tetragonal AlInP2(112) [zincblende (110)]/chalcopyrite magnesium germanium arsenide (100) by ML-r2SCAN+rVV10 with HSE06 band edges -> hole barrier from AlInP2 into MgGeAs2 -0.47 eV
monoclinic TlAc2PuO8(001) surface [P2/m, no. 10] by ML-DFT (r2SCAN) -> valence band maximum below the vacuum level 6.11 eV
Sr3Ag3Sn [C2/m] by ML-DFT (r2SCAN) -> predicted E_g 0.00 eV
amorphous Si22.1Al16O49.6N12.4 by ML-r2SCAN+rVV10 (remark: a learned potential made the glass) -> density 2.74 g/cm3
rhombohedral alumina(0001) covered by orthorhombic Hf3AlN(001), lattice match 2 by ML-r2SCAN+rVV10 with HSE06 band edges (remark: this method failed a lab check) -> electron barrier height 3.61 eV
1L α-In2Se3 (tetrahedral indium down) on an yttrium(10-10) electrode by ML-r2SCAN+rVV10 -> unrelaxed separation energy per unit area 6.19 J m-2
orthorhombic Mo3NiSi3(100) surface [Cmcm, no. 63] by ML-DFT (r2SCAN) -> surface energy σ 2.35 J m-2
CeGdCd2As2O2 [P4mm] by ML-DFT (r2SCAN) -> effective mass of electrons 1.18 m0
amorphous Hf51La18Si16Al15 oxide by ML-r2SCAN+rVV10 (remark: a learned potential made the glass) -> density 6.93 g/cm3
C17H15N2O3P [P-1], interstitial O by ML-hybrid DFT (HSE06) (remark: further charges may be stable) -> (+1/0) CTL above the VBM 0.42 eV
monoclinic NdAsO4 [P21/c, no. 14] by ML-DFT (r2SCAN) -> static relative permittivity 12.0
monoclinic Mg3Mn12Cr6Sb4O42 [C2, no. 5] by ML-PBEsol+U -> ε_∞ 5.82